At the ML-r2SCAN with HSE06 band edges level, the In2AsP(001)–Rh3Se8 interface (remark: this method failed a lab check) shows a Φ_Bn of -0.04 eV.